Predictions of a model fitted to DFT (not calculations).

When Y₂MnRh₄Ga₃ intermetallic [P-4m2] is calculated with ML-r²SCAN, the largest sphere-integrated spin magnetic moment is 3.80 μ_B.
We ran ML-r²SCAN on V₃Rh₅ intermetallic [Cmmm] and found that its largest sphere-integrated spin magnetic moment is 0.87 μ_B.
We ran ML-r²SCAN on Mg₂MnH₆ (magnesium manganese hydride) [Fm-3m] and found that its largest sphere-integrated spin magnetic moment is 0.70 μ_B.
When EuNiSbF [P4/nmm] is calculated with ML-r²SCAN, the largest sphere-integrated spin magnetic moment is 6.86 μ_B.
We ran ML-r²SCAN on GdCuO₂ (gadolinium copper oxide) [R-3m] and found that its largest sphere-integrated spin magnetic moment is 6.91 μ_B.
When V₄As₄Pb₂S₅O₁₅ [Pnma] is calculated with ML-r²SCAN+U, the largest sphere-integrated spin magnetic moment is 1.62 μ_B.
We ran ML-r²SCAN on VCo3Cu2 [Cmmm] and found that its largest sphere-integrated spin magnetic moment is 1.60 μ_B.
We ran ML-r²SCAN on Pd6CrMn2 [C2/m] and found that its largest sphere-integrated spin magnetic moment is 4.03 μ_B.
We ran ML-r²SCAN on Ba₈Sr₄Ga₉Si₁₂Ru₃ [Pmmm] and found that its largest sphere-integrated spin magnetic moment is 0.27 μ_B.
When O3Ti2Cu3 [P63/mcm] is calculated with ML-r²SCAN, the largest sphere-integrated spin magnetic moment is 0.39 μ_B.
We ran ML-r²SCAN on WNbMnSb (tungsten niobium manganese antimonide) [R3m] and found that its largest sphere-integrated spin magnetic moment is 2.84 μ_B.
When SrRuTaO6 [P312] is calculated with ML-r²SCAN, the largest sphere-integrated spin magnetic moment is 1.59 μ_B.
We ran ML-r²SCAN on YCo₂RhB₂ (yttrium cobalt rhodium boride) [Cmmm] and found that its largest sphere-integrated spin magnetic moment is 0.78 μ_B.
When Mn₄Al₆VGa intermetallic [P2₁/m] is calculated with ML-r²SCAN, the largest sphere-integrated spin magnetic moment is 3.14 μ_B.
We ran ML-r²SCAN on Y₃HfAlCd₉Mo₄ [P4/mmm] and found that its largest sphere-integrated spin magnetic moment is 0.55 μ_B.
When ZrAl₂V₁₂Zn₄Cu₅ [P4/mmm] is calculated with ML-r²SCAN, the largest sphere-integrated spin magnetic moment is 1.54 μ_B.
We ran ML-r²SCAN+U on Mn2SnSiO6 [I-42d] and found that its largest sphere-integrated spin magnetic moment is 4.19 μ_B.
When Zn₂InFe₇Pd₃Au₃ [I4/mmm] is calculated with ML-r²SCAN, the largest sphere-integrated spin magnetic moment is 3.14 μ_B.
When La2NiSn2 [C2/m] is calculated with ML-r²SCAN, the largest sphere-integrated spin magnetic moment is 0.24 μ_B.
We ran ML-r²SCAN+U on Mn₂Zn₁₀NiIrF₃₀ [Pc] and found that its largest sphere-integrated spin magnetic moment is 4.17 μ_B.
We ran ML-r²SCAN+U on Rb₃MnY₃ intermetallic [P2₁/c] and found that its largest sphere-integrated spin magnetic moment is 3.83 μ_B.
We ran ML-r²SCAN on UMnRu₂Se₅S₂ [Cmcm] and found that its largest sphere-integrated spin magnetic moment is 3.60 μ_B.
When Cs₂CrH₅ (cesium chromium hydride) [P4/mmm] is calculated with ML-r²SCAN, the largest sphere-integrated spin magnetic moment is 2.27 μ_B.
When CuNi(O₂)₂ [P-1] is calculated with ML-r²SCAN+U, the largest sphere-integrated spin magnetic moment is 0.93 μ_B.
We ran ML-r²SCAN+U on Li₄InMnO₆ (lithium indium manganese oxide) [C2] and found that its largest sphere-integrated spin magnetic moment is 2.63 μ_B.
We ran ML-r²SCAN on NiCu₅Ga₂ intermetallic [P4/mmm] and found that its largest sphere-integrated spin magnetic moment is 0.32 μ_B.
We ran ML-r²SCAN on YMn₂Si₂ (yttrium manganese silicide) [I4/mmm] and found that its largest sphere-integrated spin magnetic moment is 2.96 μ_B.
When IrCr₃Be₄ intermetallic [Imm2] is calculated with ML-r²SCAN, the largest sphere-integrated spin magnetic moment is 2.39 μ_B.
We ran ML-r²SCAN+U on Ba₄Cu₃HfO₉ (barium copper hafnium oxide) [Pm-3n] and found that its largest sphere-integrated spin magnetic moment is 0.52 μ_B.
We ran ML-r²SCAN on NiMn₅Cu₄ intermetallic [P4/mmm] and found that its largest sphere-integrated spin magnetic moment is 3.93 μ_B.
We ran ML-r²SCAN on Mn₄VSe₈ (manganese vanadium selenide) [C2/m] and found that its largest sphere-integrated spin magnetic moment is 3.94 μ_B.
We ran ML-r²SCAN on Mn3Ni3As2Ga [P-62m] and found that its largest sphere-integrated spin magnetic moment is 3.76 μ_B.